Estimated by a model fitted to DFT

| formula | space group | case | functional | remark | result |
|---|---|---|---|---|---|
| ZnTe | F-43m, cubic | tellurium divacancy (V(Te)–V(Te)) | ML-predicted HSE06 | shallow levels aren't counted | (4+/2+) defect level above the top of the valence band 0.31 eV |
| zircon-type HfSiO4 | - | defect pair of a Cu substitutional on Si and a Hf-on-O antisite (Cu(Si)–Hf(O)) | estimated HSE06 | - | binding energy of the complex (Cu(Si)′′ + Hf(O)•• → (Cu(Si)–Hf(O))×, positive means attraction) 5.13 eV |
| rhombohedral YOF | R-3m, rhombohedral | Na diffusing interstitially, +1 charge state | surrogate r2SCAN | - | migration barrier 1.96 eV |
| zincblende GaP | F-43m, cubic | defect pair of an interstitial Be atom and an interstitial O atom (Be(i)–O(i)) | ML-predicted HSE06 | - | binding energy of the complex (neutral pair from neutral constituents, positive means attraction) 0.52 eV |